Machine-learning estimates, not calculations

Pm-3m PrB6(111) on P-3m1 CaI2(0001) by ML-predicted r2SCAN+rVV10 (remark: this method failed a lab check: work of separation) -> ideal work of separation 0.2 J m-2
KDyS2(10-11) covered by Ag3Sn(001) by ML-predicted r2SCAN+rVV10 (remark: this method failed a lab check: work of separation) -> ideal work of separation 0.6 J m-2
R-3m Sr2NBr(0001) on I4/mmm Bi2O2Te(112) by ML-predicted r2SCAN+rVV10 -> ideal work of separation 0.4 J m-2
P63/mmc Co(10-11) on Pnma Nb2C(100) by ML-predicted r2SCAN+rVV10 -> ideal work of separation 3.3 J m-2
Co2B(101) covered by Ag(111) by ML-predicted r2SCAN+rVV10 -> ideal work of separation 2.7 J m-2
Fm-3m Th(100) on Pca21 HfO2(110) by ML-predicted r2SCAN+rVV10 (remark: this method failed a lab check: work of separation) -> ideal work of separation 2 J m-2
Zr3O(11-23) covered by Ti5Al2C3(0001) by ML-predicted r2SCAN+rVV10 -> ideal work of separation 3.5 J m-2
NaHoS2(0001) covered by Pt2Ge3(100) by ML-predicted r2SCAN+rVV10 (remark: this method failed a lab check: work of separation) -> ideal work of separation 0.8 J m-2
Nb2B3(010) covered by WC(11-20) by ML-predicted r2SCAN+rVV10 -> ideal work of separation 4.3 J m-2
Hf(0001) on ZrN(001) (rock salt structure) by ML-predicted r2SCAN+rVV10 (remark: this method has passed no lab check, and failed one on pairs that react) -> ideal work of separation 2.9 J m-2
cubic CdS(100) covered by CuCrO2(1-102) by ML-predicted r2SCAN+rVV10 -> ideal work of separation 0.8 J m-2
Ca2AsI(0001) covered by Si(111) by ML-predicted r2SCAN+rVV10 -> ideal work of separation 0.7 J m-2
Al(110) covered by NiAl(111) by ML-predicted r2SCAN+rVV10 -> ideal work of separation 3.6 J m-2
Pnma NiSi(001) on P6/mmm HfB2(0001) by ML-predicted r2SCAN+rVV10 -> ideal work of separation 4.6 J m-2
Na3OCl(110) covered by MoSi2(101) by ML-predicted r2SCAN+rVV10 (remark: this method failed a lab check: work of separation) -> ideal work of separation 1.3 J m-2
AgYTe2(100) covered by Cu(111) by ML-predicted r2SCAN+rVV10 (remark: this method failed a lab check: work of separation) -> ideal work of separation 1.3 J m-2